Machine-learning estimates for known or invented materials (not first-principles results):

ML-r2SCAN shifted to the HSE06 gap gives Rb3SrMg2F9 in P-3m1 a n_o(589 nm) of 1.43.

ML-r2SCAN+U shifted to the HSE06 gap predicts that AgMgF4 in I41md has a n_o(589 nm) of 1.80.

ML-r2SCAN+U shifted to the HSE06 gap gives Cd2MnTiO6 in P4/mmm a n_o(589 nm) of 2.77.

ML-r2SCAN+rVV10 shifted to the HSE06 gap predicts that Zn3HfTe2F6 in P-3m1 has a n_o(589 nm) of 2.35.